About these data: all values are estimated by a machine-learned model of the named method and are neither calculated nor measured. Some random noise has been added.

Within the ML-predicted HSE06 approximation, the pair stabilization energy (energy saved by combining two neutral defects into a neutral complex) for As on the W sublattice next to one Mn atom adsorbed on the sheet in monolayer WS2 takes the value 3.99 eV.
The ML-predicted r2SCAN number for the relaxed interfacial work of separation of Ce(001)/anti-CdI2-type Ta2C(01-11) with 7.7e14 atoms/cm² of C between film and substrate (remark: not checked against measurements) is 3.1 J/m².
We consider the Pd(001)-on-C-ended WC(0001) (tungsten carbide structure) interface carrying Cl at a coverage of 0.42 ML (remark: this method has passed no lab check, and failed one on pairs that react), for which the ML-predicted r2SCAN+rVV10 work of separation (relaxed, with the impurity staying on whichever surface gives the lower energy) is about 1.62 J/m².
With ML-predicted r2SCAN+rVV10, the relaxed interfacial work of separation for the Ag(001)/Si-ended V3Si(111) (A15 structure) junction incorporating O at an areal density of 8.8 nm^-2 (remark: this method has passed no lab check, and failed one on pairs that react) is 1.0 J/m2.
